At the ML-r2SCAN meta-GGA level, the (21-1) face of Co3O10Ra4 [P21/c, #14] shows an ionization potential of 4.06 eV. According to ML-r2SCAN+rVV10, a stack of two Nb2NI2 monolayers (remark: this method failed a lab check) has a work of separation of 0.289 J/m². According to ML-HSE06 with spin–orbit coupling, the SiGe (Ge content 9.375%)/SiGe (Ge content 81.25%) heterojunction on a (001) Si0.4375Ge0.5625 substrate (remark: this method failed a lab check) has a hole barrier from the first layer into the second of -0.51 eV. According to ML-r2SCAN meta-GGA, the (010) surface of Se2ZnGeTe2S2 [Pmn21] has an ionization potential of 5.42 eV. At the ML-r2SCAN meta-GGA level, CuSbSe [Imm2, #44] shows a plasma frequency of 2.22 eV. According to ML-r2SCAN meta-GGA, C5HfSc5 [Cm, #8] has an estimated band gap of 0.00 eV. According to ML-r2SCAN meta-GGA, amorphous Cu-W-Ta-Mo (35 at.% W, 8 at.% Ta and 3 at.% Mo, balance Cu) (remark: a learned potential made the glass; the modulus is about 15% above a fully relaxed glass's) has a Young's modulus of 143 GPa. According to ML-r2SCAN meta-GGA, ReSbSrZr2 [P4/nmm, #129] has an energy of formation of -0.53 eV per atom.